{"formula": "CdHfO3·H2O", "sg": "Amm2", "xc": "ML-r2SCAN+rVV10", "energy of formation [eV/atom]": -2.1}
{"formula": "CsTa3SnSb2", "sg": "C2/m", "xc": "ML-r2SCAN+rVV10", "energy of formation [eV/atom]": -0.2}
{"formula": "CrIr2F11", "sg": "Aem2", "xc": "ML-DFT-r2SCAN", "energy of formation [eV/atom]": -2.0}
{"formula": "K2NaAmCl6", "sg": "C2/m", "xc": "ML-r2SCAN+rVV10", "energy of formation [eV/atom]": -2.3}
{"formula": "NH4Na2Tl3Be2InCrCl14", "sg": "P1", "xc": "ML-DFT-r2SCAN", "energy of formation [eV/atom]": -1.3}
{"formula": "NiZrO3", "sg": "Cmcm", "xc": "ML-r2SCAN+U+rVV10", "energy of formation [eV/atom]": -2.7}
{"formula": "Rb3AgF9", "sg": "P1", "xc": "ML-r2SCAN+rVV10", "energy of formation [eV/atom]": -1.9}
{"formula": "Y6Zn5Si", "sg": "Cmmm", "xc": "ML-DFT-r2SCAN", "energy of formation [eV/atom]": -0.4}